About these data: all values are estimated by a machine-learned model of the named method and are neither calculated nor measured. Some random noise has been added.

In ML-HSE06, the defect-pair binding energy (all species neutral, positive for attraction) associated with a defect pair in zinc-blende InP with the Pt interstitial next to one Sb atom in place of a host P atom is 0.41 eV.
Evaluating the interfacial segregation energy for an interface between HfSn and Ge(001) containing the Zn-on-Ge substitution (remark: an idealized interface) with ML-r2SCAN gives -0.8 eV.
For germanium containing the Li_i defect attached to the Al4V complex, the interstitial trapping energy (energy before capture minus energy after, neutral charge states throughout) expected from ML-HSE06 is about 0.9 eV.
This section concerns Na(110) on LaAlO3(11-20) (rhombohedral perovskite structure) with S at a dose of 7.4e14 cm^-2 where the two meet (remark: not checked against measurements), whose relaxed work of separation (impurity left on the energetically preferred surface) in ML-r2SCAN is 0.2 J/m2.
Turning to C occupying one Mo site with In occupying one Te site as its nearest neighbour in monolayer MoTe2, the ML-HSE06 pairing energy (isolated neutral defects minus neutral pair, positive if bound) amounts to 2.6 eV.
With the ML-r2SCAN functional, the segregation energy (negative when the best interface site is more stable than a site inside the semiconductor) for an extra Zr atom between lattice sites at the buried interface of YSn3 (relaxed from COD 4343790)-covered Ge(001) (remark: an idealized interface) works out to -2.6 eV.
Note on one Bi atom in place of a host Si atom at the interface of V3Si (A15) on Si(110) (remark: an idealized interface): best-site segregation energy (interface minus semiconductor interior) with ML-r2SCAN is -1.75 eV.
Using ML-r2SCAN, we find that the interfacial segregation energy for substitutional As on the Si site placed at the Mo2C-on-SiGe(001) interface (remark: an idealized interface) is -0.8 eV.
The ML-r2SCAN+rVV10 functional places the interfacial work of separation (both surfaces relaxed, impurity retained by the one that binds it more strongly) for CrB-type TaB(101) coated with Al(111), with F at an areal density of 8.5 nm^-2 at the boundary (remark: this method has passed no lab check, and failed one on pairs that react) at 2.1 J/m2.
The ML-HSE06 value of the defect-pair binding energy (all species neutral, positive for attraction) for a defect pair in CdTe with the Sb_Cd substitutional defect next to Si occupying one Te site is 1.4 eV.
[ML-HSE06] The interstitial trapping energy (energy before capture minus energy after, neutral charge states throughout) for the defect in Si made by adding an interstitial Sc atom to a vacant site bordered by four B in substitutional positions is about 3.7 eV.
Checked the ML-r2SCAN work of separation after relaxation for W(110) in contact with Nb2C(0001) (anti-CdI2 structure) across an interface containing 3.5 Cr atoms per square nanometre (remark: not checked against measurements) and got about 4.4 J/m².
In the case of the O monovacancy in the first coordination shell of the Te-on-O substitution in HfZrO4 (Pc) (remark: all defects neutral), the pair binding energy from ML-HSE06 is 1.9 eV.
The ML-r2SCAN functional places the relaxed separation energy per unit area for Ru(0001) on Ga-ended 211 MAX-type Ti2GaC(0001) with Zr at an areal density of 3.5 nm^-2 where the two meet (remark: not checked against measurements) at 3.2 J/m2.
ML-r2SCAN puts the interfacial segregation energy (energy at the preferred interface site, taking the semiconductor interior as zero) for Zn at a site normally held by Si at the buried interface of Ir (fcc)-covered Si(001) (remark: an idealized interface) at -1.6 eV.
The ML-r2SCAN prediction for the bulk-to-interface segregation energy of the vanadium interstitial at the junction of LaB6 and Si(001) (remark: an idealized interface) is -1.9 eV.
